A fitted model's guesses for known or invented materials

* GaPCl (R-3m): ML-r2SCAN+rVV10 and r2SCAN total IR intensity 458 km/mol
* BaCr(SbO4)2 (P21/c): ML-r2SCAN+U and HSE06 total IR intensity 10055 km/mol